Surrogate-model predictions

4H-SiC, Mo-on-Si substitution next to B occupying one C site
functional: ML-predicted HSE06
remark: shallow levels aren't counted
ε(0/-1) above the valence band maximum: 2.4 eV

bulk 2H-WSe2, C on W's site next to Cd on W's site
functional: ML-HSE06
remark: shallow levels aren't counted
(-2/-3) level measured from the valence band maximum: 1.33 eV

sinoite (Si2N2O), Co_i defect next to the S_O substitutional defect
functional: estimated HSE06
remark: shallow levels aren't counted
transition level above valence band (+1/0): 4.59 eV

cubic Sc2O3 [Ia-3], Mo on Sc's site next to Zr on Sc's site
functional: surrogate HSE06
remark: shallow levels aren't counted
energy of the 0/-1 transition above the valence band top: 5.12 eV

molybdenite (MoS2) [P63/mmc], N_S-Te_S pair
functional: surrogate HSE06
remark: shallow levels aren't counted
E(0/-1) − E_VBM: 0.27 eV

θ-Al2O3, complex of W substituting for Al and B substituting for Al at nearest-neighbour separation
functional: estimated HSE06
remark: shallow levels aren't counted
E(-1/-2) − E_VBM: 6.38 eV

cubic BN, substitutional Sn on the B sublattice next to a Be interstitial
functional: ML-estimated HSE06
remark: shallow levels aren't counted
+3/+1 charge-state transition energy above the VBM: 2.71 eV

crystalline InGaZnO4, with Ga and Zn ordered in rows, complex of antimony at a zinc site and tantalum substituting for gallium
functional: ML-predicted HSE06
remark: shallow levels aren't counted
E(+5/+3) − E_VBM: 1.54 eV

germanium, nearest-neighbor pair of substitutional Te on the Ge sublattice and As at a Ge site
functional: ML-HSE06
remark: shallow levels aren't counted
transition level above valence band (+3/+2): 0.14 eV

MgO [Fm-3m], La on Mg's site next to Nb on Mg's site
functional: ML-estimated HSE06
remark: shallow levels aren't counted
ε(+4/+3) referenced to the valence band edge: 2.12 eV

ceria (CeO2), interstitial Cu immediately neighbouring the Lu-on-Ce substitution
functional: estimated HSE06
remark: shallow levels aren't counted
+1/0 thermodynamic level (from VBM): 2.05 eV

alpha-GaN, aluminum substituting for gallium paired with substitutional lanthanum on the gallium sublattice
functional: ML-HSE06
remark: shallow levels aren't counted
+1/0 level, VBM-referenced: 0.22 eV

monoclinic HfO2, As_Hf-Ta_Hf pair
functional: ML-predicted HSE06
remark: shallow levels aren't counted
-2/-3 level, VBM-referenced: 5.07 eV

monoclinic ZrO2, complex of Te at an O site and an extra, interstitial H atom
functional: ML-HSE06
remark: shallow levels aren't counted
+5/+3 level, VBM-referenced: 0.98 eV

bulk 2H-WS2, complex of Ga replacing a W atom and an O interstitial
functional: surrogate HSE06
remark: shallow levels aren't counted
0/-1 charge-state transition energy above the VBM: 0.28 eV

wurtzite AlN, Sr_Al-Te_N pair
functional: surrogate HSE06
remark: shallow levels aren't counted
ε(0/-1) referenced to the valence band edge: 5.48 eV